Machine-learning estimates, not calculations

Within ML-predicted r2SCAN+rVV10, a cubic ScPt3(110)/tetragonal Si3Ge(112) [diamond structure (110)] stack (remark: this method failed a lab check: work of separation) is found to have a W_sep of 4.3 J/m^2.
Within ML-predicted r2SCAN+rVV10, Cmcm Pd3S(001) on Fm-3m ScSe(100) is found to have a W_sep of 2.2 J/m^2.
a tetragonal BaZrN2(001)/tetragonal MgSiAs2(001) stack was studied in ML-predicted r2SCAN+rVV10, where its W_sep equals 1.4 J/m^2.
Within ML-predicted r2SCAN+rVV10, a cubic TiTc(110)/monoclinic Cu2SnS3(010) stack (remark: this method failed a lab check: work of separation) is found to have a W_sep of 3.1 J/m^2.
Within ML-predicted r2SCAN+rVV10, a cubic LaH2(110)/hexagonal Hf5Ge3(10-10) stack is found to have a W_sep of 2 J/m^2.
Within ML-predicted r2SCAN+rVV10, a trigonal Sm2O2S(01-11)/cubic MnSe(100) stack is found to have a W_sep of 1 J/m^2.
Within ML-predicted r2SCAN+rVV10, Pm-3m SrHg(110) on P3121 BaZnO2(10-10) (remark: this method failed a lab check: work of separation) is found to have a W_sep of 1.6 J/m^2.
Within ML-predicted r2SCAN+rVV10, Cmcm VB(010) on Pmn21 AgCu2PS4(010) (remark: this method failed a lab check: work of separation) is found to have a W_sep of 2.8 J/m^2.
a hexagonal NdGa2(0001)/monoclinic LuNbO4(010) stack was studied in ML-predicted r2SCAN+rVV10 (remark: this method failed a lab check: work of separation), where its W_sep equals 1.4 J/m^2.
Within ML-predicted r2SCAN+rVV10, P63/mmc PtSn(10-10) on R-3m PtCoO2(01-12) is found to have a W_sep of 1.5 J/m^2.
a trigonal Ta2C(0001)/rhombohedral RbYS2(0001) stack was studied in ML-predicted r2SCAN+rVV10 (remark: this method failed a lab check: work of separation), where its W_sep equals 0.3 J/m^2.
Within ML-predicted r2SCAN+rVV10, the Ca(001)/Mo2N(101) interface (remark: this method has passed no lab check, and failed one on pairs that react) is found to have a W_sep of 2.6 J/m^2.